Estimates, from a fitted model

For each compound: ML-estimated Debye characteristic temperature [K]; ML-estimated isotropic shear modulus [GPa]; ML-estimated average atomic volume [Å³]; ML-estimated indentation hardness [HV]; ML-estimated incompressibility [GPa]
Cu6Ge6La | 353, 56, 15.83, 613, 108
CuF | 233, 14, 13.38, 130, 62
Nd2V10CoO21 | 534, 73, 10.81, 1300, 178
Tb2Zn3Si3Sb8 | 242, 28, 26.2, 380, 57
LuAuNi4 | 312, 69, 13.82, 500, 165
Na2Si2Sb2Br | 205, 13, 27.8, 190, 26.6
CuRuSb | 298, 58, 15.87, 360, 138
Na0.99K0.01F | 486, 30, 12.57, 61, 47.3
ErSc3Zn12 | 353, 52, 16.95, 380, 89
Sr3Pt2O7 | 346, 54, 13.53, 744, 131
HfPd2As2 | 228, 34, 16.84, 330, 131
GaMo4Te8 | 218, 30, 25.2, 370, 65
LuAs2Si2O | 301, 41, 19.45, 639, 69
Mg2Os2O7 (Fd-3m, #227) | 540, 90, 10.84, 1200, 182
TmSi2Rh2 (I4/mmm, #139) | 375, 90, 15.82, 793, 167
Mo0.61V0.39 | 424, 90, 14.82, 510, 230
Cu2SiO4 | 479, 54, 10.56, 750, 96
Nb0.06Ta0.94 | 255, 69, 18.01, 130, 200
Mo0.5Re4.5Si3 | 361, 130, 13.78, 1300, 280
Zn2Ag3PO6 | 276, 26, 13.09, 420, 100
TbNi3Mg2 | 341, 43, 16.55, 537, 92
Al1.21Te1.23Se0.77 | 211, 17, 29.5, 230, 30.6
InSnTe3 (R-3) | 151, 13, 33.1, 110, 30.0
Al0.23Cu0.77 | 336, 48, 12.36, 370, 131